compound	space group	method	remark	result
Pt(111) on a cubic CdS(100) substrate	-	ML-r2SCAN+rVV10	this method failed a lab check	work of separation 2.1 J/m²
Ga5C3N	No. 186	ML-HSE06	-	electronic permittivity 7.6
monolayer MoSSe (S side down) on WSi2(110)	-	ML-r2SCAN+rVV10	-	unrelaxed work of separation 1.1 J/m²
In0.1875Al0.125Ga0.6875As0.8125P0.1875/Al0.5625Ga0.4375As heterojunction, coherently strained to (001)-oriented AlSb	-	ML-HSE06+SOC	this method failed a lab check	hole barrier from the first layer into the second 0.1 eV
β-Al0.5In0.25Ga1.25O3/β-Al0.5Ga1.5O3 heterojunction, coherently strained to (001)-oriented β-Al0.25Ga1.75O3	-	an ML model of a dielectric-dependent hybrid+SOC	this method failed a lab check	hole barrier from the first layer into the second 0.1 eV
Fe4SiSb	No. 99	ML-r²SCAN	-	predicted band gap 0.0 eV
K9Cr31Te30	No. 6	ML-r²SCAN	-	shear modulus 12 GPa
Sr4AlSbO8	No. 65	ML-G0W0 with spin-orbit coupling	-	predicted band gap 5.7 eV
Ac2GeWO8	No. 140	ML-r²SCAN	without LO-TO splitting	highest zone-center phonon 896 cm-1
SrHfO3/LaScO3 on SrTiO3(001)	-	an ML model of a dielectric-dependent hybrid+SOC	this method failed a lab check	electron barrier from the first layer into the second 0.4 eV
Na3UF6	No. 12	ML-r2SCAN+U	-	shear modulus 21 GPa
BeSb	No. 61	ML-r²SCAN	-	hole mass 0.23 m_e
fcc Co(100) contact to LiBr(100)	-	ML-r2SCAN+rVV10 with HSE06 band edges	this method failed a lab check	electron barrier 2.6 eV
ZnO/Al0.875Ga0.125N on ZnO(0001)	-	ML-HSE06+SOC	this method failed a lab check	electron barrier from the first layer into the second 1.4 eV
Ti6Au2P	P-62m	ML-r²SCAN	-	formation energy -0.6 eV/atom
K7CaLu2B15O30	No. 155	ML-r²SCAN	-	hole mass 4 m_e